Provenance: each value below was estimated by a machine-learned model emulating the named method, and none was calculated or measured. Some random noise has been added.

For bulk 2H-WS2 with a vacant S site sitting right next to one Sb atom in place of a host S atom, we find the ML-estimated HSE06 pair stabilization energy (energy saved by combining two neutral defects into a neutral complex) to be 0.57 eV.
The ML-estimated r2SCAN prediction for the bulk-to-interface transfer energy (dopant energy at the best interface site minus that in the semiconductor) of C on a host lattice site where LaRh3 (relaxed from COD 1539391) meets Si(111) (remark: an idealized interface) is -1.2 eV.
For Pb(111) bonded to scheelite-type CaMoO4(112) with B at a dose of 1.3e15 cm^-2 in between (remark: not checked against measurements), we find the ML-estimated r2SCAN separation energy per unit area (after relaxation, impurity kept on the side that minimizes the energy) to be 0.3 J/m².
For one Mn atom in an interstitial position adjacent to N occupying one O site in MgO (Fm-3m), the ML-estimated HSE06 neutral-pair binding energy is about 4.7 eV.
The ML-estimated r2SCAN prediction for the interface segregation energy of an interstitial Au atom in the interfacial region of RhGe/Si(001) (remark: an idealized interface) is about -2.51 eV.
For reference, the ML-estimated r2SCAN segregation energy per atom (most stable interface position minus a position inside the semiconductor) for NiGa on Ge(001) with Sn substituting for Ge at the interface (remark: an idealized interface) is -0.29 eV.
Modelling Ag(001) on tugarinovite-type WO2(111) with N at 0.92 monolayer coverage where the two meet (remark: this method has passed no lab check, and failed one on pairs that react) with ML-estimated r2SCAN+rVV10, one finds that the interfacial work of separation (both surfaces relaxed, impurity retained by the one that binds it more strongly) is 1.0 J/m2.
Question: For a film of Au(111) on SrF2(111) (fluorite structure) with 9.9e14 Cl atoms per square centimetre at the interface (remark: this method failed a lab check: a work of adhesion's change between two substrates), what is the relaxed work of separation (cost per unit area of detaching the film, with the impurity on the more favourable face) in ML-estimated r2SCAN+rVV10? Answer: 0.35 J/m².
At the ML-estimated r2SCAN+rVV10 level, the work of separation for an overlayer of Ir(111) on corundum-type In2O3(0001) with 2.5 atoms/nm² of Mn at the buried interface (remark: this method failed a lab check: a work of adhesion's change between two substrates) is about 2.58 J/m2.
According to ML-estimated HSE06, the defect binding energy (pair and separate parts all uncharged, positive means bound) for zinc-blende InP with interstitial F sitting right next to a single C interstitial equals about 0.87 eV.
In the case of a single Cu interstitial at the interface between Pb and SiGe(001) (remark: an idealized interface), the segregation energy per atom (most stable interface position minus a position inside the semiconductor) from ML-estimated r2SCAN is -1.2 eV.
For a system consisting of Ge occupying one Si site at the interface that Si(110) forms with Zn (remark: an idealized interface), the ML-estimated r2SCAN dopant segregation energy is -0.13 eV.
The ML-estimated HSE06 functional places the complex binding energy (sum of the two neutral formation energies minus that of the neutral pair) for the nearest-neighbour configuration of substitutional Y on the Ge site and the Ta_Si substitutional defect in SiGe, ordered as zinc blende (the real alloy is random) at about 3.7 eV.
For the solute segregation energy (energy with the dopant at its preferred interface site less that with it in the semiconductor) for an extra Mn atom between lattice sites at the Sr (fcc)/SiGe(001) interface (remark: an idealized interface), the ML-estimated r2SCAN value is about -1.2 eV.
